- Th6Mn23 (space group Fm-3m): ML-r2SCAN meta-GGA elastic constant (C11) 141 GPa
- KPrSiSe4 (space group P21): ML-r2SCAN+rVV10 elastic constant (C11) 52 GPa